Rough figures, taken from calculations and perturbed at random

Crystal  Space group  System  Functional  Remark  Result
HfZrO4  Pc  La at a site normally held by Zr adjacent to Si substituting for Hf, an ordered alloy  approximate HSE06  -  binding energy for La_Zr(-1) + Si_Hf(0) → La_Zr–Si_Hf(-1) 0.63 eV
monoclinic HfO2  P21/c  Si substituting for Hf in the first coordination shell of a single C atom replacing O  approximate HSE06  -  pair binding energy at total charge +3 2.93 eV
4H-SiC  -  N interstitial as a nearest neighbour of P occupying one C site  approximate HSE06  N_i can rearrange into a lower defect  energy released by the reaction P_C(+1) + N_i(+1) → P_C–N_i(+2) -0.36 eV
monoclinic Ga2O3  -  nearest-neighbor pair of Ca in place of one Ga atom and substitutional Be on the Ga sublattice  approximate HSE06  -  binding energy (positive if they attract) (between neutral defects) 1.48 eV
zircon-type HfSiO4  -  N on O's site next to Ti on Hf's site  approximate HSE06  -  binding energy at E_F = the conduction band's bottom -1.28 eV
cubic Y2O3  -  N at an O site paired with a missing O atom  approximate HSE06  -  (+2/+1) level measured from the valence band maximum 1.5 eV
α-Al2O3  -  complex of La substituting for Al and the O vacancy  approximate HSE06  -  binding energy for La_Al(0) + v_O(0) → La_Al–v_O(0) 1.09 eV
litharge-type SnO  -  N on O's site next to a vacancy of O  approximate HSE06  -  thermodynamic +1/-1 level above the valence band 0.44 eV
baddeleyite (ZrO2)  -  V_O vacancy beside Ge on the Zr site  approximate HSE06  -  binding energy (positive if they attract) (between neutral defects) 2.82 eV
diamond cubic Si  Fd-3m  nearest-neighbor pair of a hydrogen atom at an interstitial site and gold on the silicon site  approximate HSE06  -  defect-pair binding energy for Au_Si(0) + H_i(-1) → Au_Si–H_i(-1) 1.01 eV
InGaZnO4  P2/m  interstitial He atoms in the 0 charge state, ordered crystalline  approximate HSE06  -  hopping barrier for long-range diffusion (along [0 1 0]) 0.75 eV
wurtzite ZnO  P63mc  Ga-on-Zn substitution with one Sn atom in place of a host Zn atom as its nearest neighbour  approximate HSE06  -  thermodynamic +3/+1 level above the valence band 2.5 eV